amorphous Ge22Si13Sb13Se52 by ML-r2SCAN+D3 (remark: a learned potential made the glass) => per-atom formation energy -0.2 eV/atom
non-crystalline 58.8HfO₂–17Al₂O₃–13.7Y₂O₃–10.5TiO₂ (mol%) by ML-r2SCAN with HSE06's shift (remark: a learned potential made the glass; this method failed a lab check) => predicted Tauc-plot optical bandgap 4.5 eV
Ta₇SbO₁₀ (space group P1̄) by ML-r2SCAN, quasi-harmonic to first order => direction-averaged linear expansion coefficient α_L(300 K) computed with the r2SCAN functional 5 ×10⁻⁶ K⁻¹
Ga (space group Fm3̄m), isolated Ba impurity by ML-r2SCAN => enthalpy of solution from the pure element 1.4 eV
CaSb₂F₁₂ (space group C2) by ML-r2SCAN+rVV10 (remark: without LO-TO splitting) => top zone-centre optical mode 690 cm^-1
fcc Cu(111) covered by tetragonal LaOCl(001), fit 4 by ML-r2SCAN+rVV10 (remark: this method failed a lab check) => work of separation (WoS) 0.6 J m⁻²
AcLaNiO₄ (space group I4/mmm) by ML-r2SCAN+U => ε(0) 40
VBSe (space group R3̄m) by ML-optB86b-vdW => predicted bandgap energy 0.0 eV
TbPm₃Ru₃PtO₁₄ (space group Fd3̄m) by ML-r2SCANh (remark: without LO-TO splitting) => top zone-centre optical mode 722 cm^-1
amorphous P29S40Te16Se15 by ML-r2SCAN (remark: a learned potential made the glass) => low-frequency dielectric constant 11
LaTaSiO5 (space group C2/c) by ML-r2SCAN+U => conduction-band effective mass 2.0 m0
In₀.₀₆₂₅Ga₀.₉₃₇₅As₀.₉₃₇₅P₀.₀₆₂₅/AlP₀.₀₆₂₅As₀.₉₃₇₅ heterostructure on In₀.₂₅Ga₀.₇₅As(001) by ML-HSE06 + SOC (remark: this method failed a lab check) => valence band offset E_v(first layer) − E_v(second layer) 0.6 eV